Predictions of a model fitted to DFT for materials that may not exist.

We ran ML-DFT-r2SCAN on a Zr3Nb/ZrO2 stack (remark: a learned potential made the glass; this method failed a lab check) and found that its EWF is 3.73 eV.